Estimates for ideal, clean interfaces

Crystal	Functional	Remark	Interfacial work of separation [J/m²]
cubic PdCu₃(100)/tetragonal PdHg(110)	surrogate r²SCAN+rVV10	-	2.74
rhombohedral Bi₄Se₃(0001)/cubic Mg₂Ge(111)	surrogate r²SCAN+rVV10	this method failed a lab check: work of separation	0.87
hexagonal SrAg₅(112̄1)/monoclinic TaSb₂(201̄)	surrogate r²SCAN+rVV10	-	1.58
rock-salt GdSb(100)/hexagonal ScB₂(101̄1)	surrogate r²SCAN+rVV10	-	1.58
W(110) on HfSi(111) (FeB structure)	surrogate r²SCAN+rVV10	this method has passed no lab check, and failed one on pairs that react	4.43
orthorhombic Ir₂Si(010)/hexagonal Hf₅Ge₃(101̄0)	surrogate r²SCAN+rVV10	-	5.36
Pa-3 PtP2(100) on F-43m CuBr(110)	surrogate r²SCAN+rVV10	-	0.87
monoclinic ZrTe₃(001)/hexagonal Zr₅Si₃(101̄0)	surrogate r²SCAN+rVV10	-	2.07
bcc W(110)/orthorhombic Ca₃SiO(110)	surrogate r²SCAN+rVV10	this method failed a lab check: work of separation	1.99
cubic Ir(100)/chalcopyrite CuInTe₂(001)	surrogate r²SCAN+rVV10	this method failed a lab check: work of separation	3.33
bcc K(110)/cubic NaBr(110)	surrogate r²SCAN+rVV10	this method failed a lab check: work of separation	0.3
P63/mmc YSF(10-10) on F-43m CdS(100)	surrogate r²SCAN+rVV10	-	0.38
Ru(0001) deposited on Co2Si-structured Ni₂Si(101)	surrogate r²SCAN+rVV10	this method has passed no lab check, and failed one on pairs that react	4.78
tetragonal HfH₂(101)/orthorhombic PtSi(011)	surrogate r²SCAN+rVV10	-	2.55
fcc Pt(111)/hexagonal Ti₂AlC(0001)	surrogate r²SCAN+rVV10	-	6.14
tetragonal CuAl₂(211)/β′-NbRu(111)	surrogate r²SCAN+rVV10	-	4.33
P-62m SrAs(10-10) on Fm-3m GeTe(110)	surrogate r²SCAN+rVV10	-	0.96
cubic CdTe(110)/tetragonal SnO₂(110)	surrogate r²SCAN+rVV10	-	0.93
I41/amd YSi2(001) on F-43m ScPtSb(100)	surrogate r²SCAN+rVV10	this method failed a lab check: work of separation	2.13
Cmce LaOS(110) on Pnma GeS(100)	surrogate r²SCAN+rVV10	-	0.52
rutile RuO₂(100)/rhombohedral KDyS₂(101̄4)	surrogate r²SCAN+rVV10	this method failed a lab check: work of separation	1
tetragonal ZnP₂(001)/cubic GaP(110)	surrogate r²SCAN+rVV10	-	0.61
P63/mmc TaS2(0001) on C2/m Pt3Si(11-1)	surrogate r²SCAN+rVV10	-	1.68
Pd(111) on B-ended MgB2(10−14) (aluminium diboride structure)	surrogate r²SCAN+rVV10	this method has passed no lab check, and failed one on pairs that react	3.65